Th4C3 (R-3m), (10-11) surface / ML-r2SCAN meta-GGA / surface energy 1.17 J/m²